Surrogate-model predictions

| compound | space group | case | theory | result |
|---|---|---|---|---|
| wurtzite GaN | P63mc | selenium replacing a nitrogen atom next to tin replacing a gallium atom | ML-estimated HSE06 | binding energy with pair and constituents neutral -0.79 eV |
| Hf0.5Zr0.5O2 in hafnia's polar orthorhombic form, with Hf and Zr in alternate (001) planes | - | Sr in place of one Hf atom paired with interstitial Fe | ML-HSE06 | pair binding energy (Sr_Hf(-2) + Fe_i(-1) → Sr_Hf–Fe_i(-3)) 0.17 eV |